Estimates, from a fitted model

For each compound: ML-estimated bandgap [electron volts]; ML-estimated modulus of compression [gigapascals]; ML-estimated melting point [K]
NiSe₀.₇O₀.₃: 0.41 106 1300
SiC₀.₉₅N₀.₀₅: 2.66 209 2600
In₁₁.₈Bi₁₄.₂S₃₈: 1.39 43.7 1100
Ag₀.₆Tl₁.₄O: 1.48 27.0 760
Bi₂FO₄Y: 2.69 89 1500
Cs₃Sb₀.₅₃Bi₁.₄₇Cl₉: 2.90 14.3 930
Cr₂Co₂S₃O₂: 1.07 96 1500
RbBiSeO [R3̄m, no. 166]: 1.24 38.2 1000
CuI₂: 1.48 17.6 650
Ba₃AlN₃: 1.28 54 1300
Y₀.₇₅Tb₀.₂₅CrO₃: 3.06 201 2500
Zn₂ZrO₄: 4.29 160 1900
ZnO0.06Te0.94 [F-43m]: 1.92 53 1400
TbSCl₀.₈I₀.₂ [Pnma, no. 62]: 3.14 44.6 1500
CsYTe₂: 2.46 28.9 1600
Sr₂ZnP₂: 1.68 52 1600
EuDyAgSe₃: 1.73 51 1500
K₄Y₃NO₈: 3.37 72 1500
Sr0.9Ca0.1GeO3: 4.31 136 1700
Hg₂SiO₄: 3.30 87 1000
Mn₄P₃O₄: 1.31 86 1300
Al₁.₆Ga₀.₄O₃: 7.46 220 2100
Nd₃Si₂S₈Cl: 3.01 55 1500
SbS₂.₁O₀.₉: 2.30 17.2 640
Sr₂Lu₂TiO₇: 3.66 138 2300
Na₅Ni₀.₀₈Re₀.₉₂N₄: 1.94 43.4 1000
MnAlCl₄: 4.18 14.8 620
LiMgP0.1V0.9O4: 3.44 89 1400
Cs2NbS4Cu: 2.73 20.0 1200
Pb₀.₈Mn₀.₂Se₂: 0.79 43.7 950
LiGeI₃: 2.13 16.8 560
Zn₀.₉₈Ga₀.₀₁P₀.₀₂Se₀.₉₉: 2.60 63 1700